Properties predicted by machine learning for real and hypothetical materials (not simulated directly).

We ran ML-DFT-r2SCAN on orthorhombic Zn₂CrS₃ [Imm2] and found that its formation energy from the elements is -0.86 eV/atom. We ran ML-r²SCAN and HSE06 on PrGdHfTe5 [Cm] and found that its ε_s is 21.0.